{"compound": "crystalline TcW on amorphous ZrO2", "method": "ML-r2SCAN", "remark": "a learned potential made the glass; this method failed a lab check", "effective work function [eV]": 4.09}
{"compound": "Zr2CN", "space_group": "C2/c, #15", "method": "ML-r2SCAN", "formation energy [eV per atom]": -1.53}
{"compound": "melt-quenched amorphous Zr23.1Te6.3Ti2Nb1.7O66.9", "method": "ML-r2SCAN", "remark": "a learned potential made the glass", "static dielectric constant": 21.8}
{"compound": "ZnAg2F6", "space_group": "P21/c, #14", "method": "ML-HSE06", "electronic permittivity": 2.96}
{"compound": "Cu2NaPSe4(102) surface", "space_group": "I-42m, #121", "method": "ML-RPBE", "adsorption energy of H by RPBE [eV]": -0.17}
{"compound": "N8H6O5Cd", "space_group": "P-42m, #111", "method": "ML-r2SCAN+rVV10", "remark": "without LO-TO splitting", "highest zone-center phonon [cm⁻¹]": 3387}
{"compound": "P63/mcm Ta5N6(10-10) on Pnma Co2Si(100)", "method": "ML-r2SCAN+rVV10", "remark": "this method failed a lab check", "work of separation [J/m²]": 4.81}
{"compound": "film of Re2P on Si(001)", "method": "ML-r2SCAN with HSE06 band edges", "remark": "this method failed a lab check", "electron barrier [eV]": 0.54}